Estimated by a model fitted to DFT

Within ML-estimated r2SCAN+rVV10, molybdenum(100)/SrMg$_2$As$_2$(0001) (remark: this method failed a lab check: work of separation) is found to have a work of separation of 2.32 J/m².

Within ML-estimated r2SCAN+rVV10, ThRh$_3$(110)/scandium aluminate (100) (remark: this method failed a lab check: work of separation) is found to have a work of separation of 1.85 J/m².

zirconium silicon selenide (001)/hexagonal gallium nitride (10$\bar{1}$0) was studied in ML-estimated r2SCAN+rVV10 (remark: this method failed a lab check: work of separation), where its work of separation equals 0.49 J/m².

Fm-3m TaN(100) on I4/mmm NbGa3(001) was studied in ML-estimated r2SCAN+rVV10, where its work of separation equals 2.33 J/m².

Within ML-estimated r2SCAN+rVV10, HoTl(111)/lithium antimonide (111) (remark: this method failed a lab check: work of separation) is found to have a work of separation of 1.21 J/m².

Yb$_3$Si$_5$(10$\bar{1}$1)/zirconium ditelluride (0001) was studied in ML-estimated r2SCAN+rVV10, where its work of separation equals 0.96 J/m².

Pnma Ru2Si(001) on C2/c CaGa4O7(110) was studied in ML-estimated r2SCAN+rVV10 (remark: this method failed a lab check: work of separation), where its work of separation equals 1.95 J/m².

bismuth(0001)/anti-CdI2-type diniobium carbide (01$\bar{1}$1) was studied in ML-estimated r2SCAN+rVV10 (remark: this method has passed no lab check, and failed one on pairs that react), where its work of separation equals 1.51 J/m².